All results below come from a machine-learned surrogate that estimates what the named method would give; none is a calculation or measurement. Some random noise has been added.

The segregation energy obtained with surrogate r2SCAN for the Bi (arsenic type)/Si(001) interface with an interstitial W atom (remark: an idealized interface) is about -1.05 eV.
For Sn on the Si sublattice in the interfacial region of Zr/Si(111) (remark: an idealized interface), surrogate r2SCAN gives the best-site segregation energy (interface minus semiconductor interior) as about -0.6 eV.
Our surrogate r2SCAN estimate of the segregation energy (energy change on moving the dopant from inside the semiconductor to its most stable interface site) for C occupying one Si site where W meets Si(001) (remark: an idealized interface) is about -0.3 eV.
For the B-on-Si substitution at the interface of Er5Si3 (Mn5Si3 type) on Si(111) (remark: an idealized interface), surrogate r2SCAN gives the solute segregation energy (energy with the dopant at its preferred interface site less that with it in the semiconductor) as -0.51 eV.
For a single F interstitial where TaNi2 (relaxed from COD 1522278) meets Si(111) (remark: an idealized interface), the interface segregation energy (referenced to the dopant inside the semiconductor, negative if the best interface site attracts it) expected from surrogate r2SCAN is -0.8 eV.
For a system consisting of the Pt interstitial at the interface of V2C (relaxed from COD 1533881) on Si(001) (remark: an idealized interface), the surrogate r2SCAN interface segregation energy is -3.20 eV.
The entry for the TiGe2 (C54)/Si(111) interface with the Mo interstitial (remark: an idealized interface) records the surrogate r2SCAN best-site segregation energy (interface minus semiconductor interior) as -1.6 eV.
For the minimum segregation energy (interface minus semiconductor interior, at the most favourable site) for an interface between YSi (CrB type) and Ge(001) containing Sb substituting for Ge (remark: an idealized interface), the surrogate r2SCAN value is -1.2 eV.
Turning to the Be5Au/Si(001) heterointerface hosting Zn at an interstitial site (remark: an idealized interface), the surrogate r2SCAN solute segregation energy (energy with the dopant at its preferred interface site less that with it in the semiconductor) amounts to about -2.63 eV.
Question: For B at an interstitial site located at the Ge(001)/WSi2 (MoSi2 type) boundary (remark: an idealized interface), what is the bulk-to-interface segregation energy in surrogate r2SCAN? Answer: -3.1 eV.
Here the minimum segregation energy (interface minus semiconductor interior, at the most favourable site) for the F_i defect at the interface between amorphous ScTaO4 and Si(001) (remark: an idealized interface; a learned potential made the glass) is given by surrogate r2SCAN as -2.52 eV.
Evaluating the segregation energy (final minus initial energy as the dopant leaves the semiconductor interior for the best interface site) for Sc at an interstitial site at an interface site in the Nb3In/Si(111) stack (remark: an idealized interface) with surrogate r2SCAN gives -3.0 eV.
For the segregation energy for the Pt3Si/SiGe(001) interface with the Mg_Si substitutional defect (remark: an idealized interface), the surrogate r2SCAN value is -2.28 eV.
What does surrogate r2SCAN give for the segregation energy (final minus initial energy as the dopant leaves the semiconductor interior for the best interface site) of one Al atom in an interstitial position at the boundary between Si(001) and a film of amorphous Nb2O5 (remark: an idealized interface; a learned potential made the glass)? -3.2 eV.
